Wherever a method is named below, the value is a machine-learned estimate of what it would give, not a calculation or measurement. Some random noise has been added.

The ML-predicted r²SCAN+rVV10 functional places the relaxed film-substrate work of separation for ReB2 (10-10) (rhenium diboride structure) coated with Al (001), with C at 6.2 atoms per nm² at the boundary (remark: this method has passed no lab check, and failed one on pairs that react) at 3.3 J/m2.
As for a film of Pt3Sn (111) on AlF3 (01-12) (rhombohedral trifluoride structure) with an amount of C equivalent to 0.15 ML at the interface (remark: this method failed a lab check: a work of adhesion's change between two substrates), the film-substrate work of separation (including relaxation, with the impurity remaining on the surface where it is more stable) with ML-predicted r²SCAN+rVV10 comes out at about 0.4 J/m2.
The short answer is that the ML-predicted r²SCAN+rVV10 relaxed work of separation (cost per unit area of detaching the film, with the impurity on the more favourable face) for the Zn (0001)/TaB (111) (CrB structure) junction incorporating C at an areal density of 8.6 nm^-2 (remark: this method has passed no lab check, and failed one on pairs that react) is about 1.2 J/m2.
Method: ML-predicted DFT-r2SCAN; property: relaxed film-substrate work of separation; structure: the Al (001)/LiF (001) (rock salt structure) junction incorporating a sheet density of 4.2e14 Zr atoms per cm² (remark: not checked against measurements); value: about 0.7 J/m2.
The entry for N-terminated TaN (11-21) (ε-TaN structure) covered first with an amount of S equivalent to 0.58 ML and then with Cr (110) (remark: not checked against measurements) records the ML-predicted DFT-r2SCAN work of separation (relaxed separated slabs minus the joined interface, per unit area, with the impurity on its preferred side) as about 0.8 J/m2.
When an overlayer of Cu (111) on IrO2 (101) (rutile structure) with 6.1e14 atoms/cm² of Zr at the buried interface (remark: not checked against measurements) is treated with ML-predicted DFT-r2SCAN, the work of adhesion (energy per area to part the interface into relaxed surfaces, leaving the impurity where the energy is lower) is 0.9 J/m2.
Property: relaxed work of separation (cost per unit area of detaching the film, with the impurity on the more favourable face); system: the Cu (111)/Ta-terminated Ta2N (0001) (ε-Fe2N structure) interface with 1.4e15 H atoms per square centimetre (remark: this method has passed no lab check, and failed one on pairs that react); ML-predicted r²SCAN+rVV10 value: 2.3 J/m2.
The short answer is that the ML-predicted DFT-r2SCAN relaxed work of separation (impurity left on the energetically preferred surface) for RuAl (110)/Al2O3 (100) (β-gallia structure) with 6.1 B atoms per square nanometre between film and substrate (remark: not checked against measurements) is 0.2 J/m2.
Result for Ir (111) on MgWO4 (010) (wolframite structure) with 2.9 atoms/nm² of S trapped beneath the film (remark: not checked against measurements), ML-predicted DFT-r2SCAN level, relaxed film-substrate work of separation: about 0.1 J/m2.
In ML-predicted r²SCAN+rVV10, the relaxed adhesion energy (work per area to split the interface, minimized over which surface keeps the impurity) associated with the Au (111)-on-B-terminated TiB2 (0001) (aluminium diboride structure) interface carrying 3.6 N atoms per square nanometre (remark: this method has passed no lab check, and failed one on pairs that react) is 1.24 J/m2.
Entry for SnO (001) (litharge structure) covered first with B impurities at 7.8e14 cm⁻² and then with Sr (001) (remark: not checked against measurements): ML-predicted DFT-r2SCAN relaxed work of separation = 0.45 J/m2.
The entry for W (110) on B-terminated ScB2 (11-21) (aluminium diboride structure) with 3.6e14 H atoms per square centimetre trapped beneath the film (remark: this method has passed no lab check, and failed one on pairs that react) records the ML-predicted r²SCAN+rVV10 work of adhesion (energy per area to part the interface into relaxed surfaces, leaving the impurity where the energy is lower) as 4.3 J/m2.
The ML-predicted r²SCAN+rVV10 functional places the relaxed interfacial work of separation for the Ru (0001)/IrSi (011) (MnP structure) interface with N at a coverage of 0.58 ML (remark: this method has passed no lab check, and failed one on pairs that react) at about 2.3 J/m2.
The ML-predicted DFT-r2SCAN relaxed adhesion energy (work per area to split the interface, minimized over which surface keeps the impurity) for Sn (100) bonded to LaGaO3 (120) (orthorhombic perovskite structure) with S at a coverage of 1.19 ML in between (remark: not checked against measurements) is 0.23 J/m2.
